Surrogate-model predictions for materials that may not exist.

[ML-r2SCAN] amorphous 72.9MgO–17.6Al2O3–9.4SiO2 (mol%) (remark: a learned potential made the glass): formation energy = -2.92 eV/atom
[ML-r2SCAN+D3] a-Si23Se68Te9 (remark: a learned potential made the glass): formation energy = -0.25 eV/atom
[ML-r2SCAN] amorphous 68.1Y2O3–31.9SiO2 (mol%) (remark: a learned potential made the glass): formation energy = -3.47 eV/atom
[ML-r2SCAN] amorphous Si77Ta16La7 oxynitride with 29% N (remark: a learned potential made the glass): formation energy = -2.34 eV/atom
[ML-r2SCAN] amorphous S79Sc18Al3 oxide (remark: a learned potential made the glass): formation energy = -2.36 eV/atom
[ML-r2SCAN] a-Si0.46Al0.37La0.17O0.995N0.49 (remark: a learned potential made the glass): formation energy = -2.48 eV/atom
[ML-r2SCAN+D3] a-As26Ge23Te51 (remark: a learned potential made the glass): formation energy = 0.09 eV/atom
[ML-r2SCAN+D3] a-Sb7Ta7S65Te21 (remark: a learned potential made the glass): formation energy = -0.09 eV/atom